1. amorphous Mg51Ti42Ni7: ML-r2SCAN (remark: a learned potential made the glass) formation energy E_f 0.11 eV atom⁻¹
2. VSrO2N (Pmc21): ML-r2SCAN conduction-band effective mass 1.56 m_0
3. Fe5ZrSi3 (P63/m): ML-r2SCAN electron-phonon resistivity at 300 K 85 μΩ cm
4. Sc2YCsTe4(01-18) surface (R-3m): ML-r2SCAN surface energy 0.31 J m⁻²
5. Co3Al7RbP2Se13S6 (P21): ML-r2SCAN+rVV10 conduction-band effective mass 12.1 m_0
6. V3Tl5O12 (P-1): ML-r2SCAN+U enthalpy of formation -1.71 eV atom⁻¹
7. gallium phosphide (100) covered by scandium monogermanide: ML-r2SCAN with HSE06 band edges (remark: this method failed a lab check) n-type Schottky barrier height 0.90 eV
8. ULa2Sr3P6 (C2/m): ML-r2SCAN+rVV10 conduction-band effective mass 12.9 m_0